Machine-learning estimates, not calculations

1. monoclinic Y₂Si₂O₇ (110)/hexagonal AlN (112̄0): estimated r²SCAN+rVV10 ideal work of separation (W_sep) 1.82 J m⁻²